To the reader: each result here is what a machine-learned model estimates the named functional would give, not a calculation or measurement. Some random noise has been added.

Modelling the Ag_i defect paired with Nb occupying one Ge site at nearest-neighbour distance in Ge (Fd-3m) with estimated HSE06, one finds that the binding energy (energy released when two neutral defects form a neutral pair) is about 1.9 eV.
At the estimated r2SCAN level, the segregation energy (negative when the best interface site is more stable than a site inside the semiconductor) for a single W interstitial at the plane of contact between ScPd and Ge(001) (remark: an idealized interface) is about -2.74 eV.
The value we adopt for the estimated HSE06 defect-pair binding energy of Si containing a single Ca atom replacing Si and the B_i defect as nearest neighbours (remark: all defects neutral) is 3.3 eV.
Using estimated HSE06, we find that the trapping energy (energy released when the neutral cluster binds one more neutral interstitial) for the defect in Ge (Fd-3m) made by adding an extra Cu atom between lattice sites to the dopant-decorated vacancy Sb2V is about 3.05 eV.
Estimated r2SCAN puts the work of adhesion (energy per area to part the interface into relaxed surfaces, leaving the impurity where the energy is lower) for Rh(001) deposited over 1.0e15 F atoms per square centimetre on AlF3(10-10) (rhombohedral trifluoride structure) (remark: not checked against measurements) at 0.2 J/m².
We report the estimated HSE06 neutral binding energy (referenced to the two isolated neutral defects, positive if pairing is favoured) for the first-neighbour pair formed by Al occupying one Ca site and a vacant F site in fluorite CaF2 as 0.0 eV.
Going by estimated r2SCAN, the interfacial segregation energy (energy at the preferred interface site, taking the semiconductor interior as zero) for the As-on-Si substitution at the interface of Si(001) with an overlayer of Sb (arsenic type) (remark: an idealized interface) should be -0.4 eV.
Going by estimated HSE06, the overall cluster binding energy (all species neutral, positive when more stable than the fully separated parts) for a cluster of one P and three As substituted next to a vacancy in germanium should be 6.2 eV.
In the estimated HSE06 description of GaN containing an extra Pd atom between lattice sites and an empty N lattice site as nearest neighbours, the pair binding energy (neutral charge states, negative if unbound) is 5.0 eV.
At the estimated r2SCAN level, the relaxed adhesion energy (work per area to split the interface, minimized over which surface keeps the impurity) for the Nb(110)-on-orthorhombic perovskite-type LaScO3(010) interface carrying H at 0.44 monolayer coverage (remark: not checked against measurements) is 1.24 J/m2.
